Formula; Space group; System; Theory; Remark; (0/+1) thermodynamic transition level above the valence band edge [eV]
Ca2HgZnS4; I-42m; N on S's site; ML-r2SCAN with HSE06 band edges; further charges may be stable; 0.77
InSe; P63/mmc; Br on Se's site; ML-HSE; further charges may be stable; 1.20
PtGeSe; No. 29; iodine substitutional on selenium; ML-HSE; further charges may be stable; 0.84
CdZnSe2; No. 115; indium substitutional on cadmium; ML-DD-RSH-CAM; further charges may be stable; 2.39
Al(SCN)3; I4/m; interstitial C; ML-r2SCAN with HSE06 band edges; further charges may be stable; 1.41
Y3O4Br; No. 63; fluorine substitutional on oxygen; ML-HSE; further charges may be stable; 5.38
Zn3OS2; Cc; O on Zn's site; ML-HSE; further charges may be stable; 0.78
AlSiO3; P-31m; F on O's site; ML-DD-RSH-CAM; further charges may be stable; 5.72
Sr2Tb2Se5; No. 14; selenium-site vacancy; ML-r2SCAN+rVV10 with HSE06 band edges; "further charges may be stable; 4f levels left out"; 2.17
Pa2Sn4O9; No. 12; oxygen-site vacancy; ML-HSE; further charges may be stable; 1.64
HgZn2S3; Fdd2; Al on Zn's site; ML-r2SCAN with HSE06 band edges; further charges may be stable; 2.08
MgZnTe2; No. 122; technetium substitutional on zinc; ML-r2SCAN+rVV10 with HSE06 band edges; further charges may be stable; 0.75
ZnMoTeO6; No. 18; antisite molybdenum on the tellurium sublattice; ML-DD-RSH-CAM; further charges may be stable; 2.87
La2MnS4; No. 62; zirconium substitutional on lanthanum; ML-HSE; further charges may be stable; 2.01
Sr3PtSb2; No. 62; bromine substitutional on antimony; ML-HSE; further charges may be stable; 0.43
Ga7AlP8; No. 216; iron substitutional on gallium; ML-r2SCAN with HSE06 band edges; further charges may be stable; 0.09